Predictions of a model fitted to DFT.

When Mn3Cr2CoH18 [Pmn21] (at 300 K) is calculated with ML-r2SCAN+U, the lattice thermal conductivity κ_pure of isotopically pure material is 5.8 W/m·K.
When R-3m Bi2Se3(0001) on P-3m1 BaMg2Sb2(0001), fit 2 is calculated with ML-r2SCAN+rVV10 with HSE06 band edges, the valence band offset ΔE_v (positive if lower in the substrate) is -1.16 eV.